Learned estimates of DFT results for possibly hypothetical materials (not first-principles results):

crystal; symmetry; functional; G-modulus [GPa]
V4P3ClO4; P1; ML-r²SCAN+U; 25.1
Y3MgFe2Pd2; P4/mmm; ML-DFT-r2SCAN; 30.0